Machine-learning estimates, not calculations

| Crystal | Space group | Case | Method | Remark | Result |
|---|---|---|---|---|---|
| beta-Si₃N₄ | P6₃/m, no. 176 | C–Y complex (C_Si–Y_Si) | ML-predicted hybrid DFT (HSE06) | shallow levels aren't counted | (0/-) defect level above the top of the valence band 1.41 eV |
| wurtzite GaN | - | P–Y complex (P_N–Y_Ga) | ML-predicted hybrid DFT (HSE06) | - | pair binding energy for P_N[+] + Y_Ga[0] + 4 h⁺ -> (P_N-Y_Ga)[5+] (positive = bound) 0.24 eV |